Surrogate-model predictions

ML-predicted HSE06 run on silicon, Ag on Si's site next to N on Si's site finished: reaction energy gain for Ag_Si(-1) + N_Si(0) → Ag_Si–N_Si(-1) = 2 eV
ML-HSE06 run on wurtzite AlN, Sc substituting for Al adjacent to the Zr_Al substitutional defect finished: Fermi-level-dependent binding energy at the valence band's top = 0.01 eV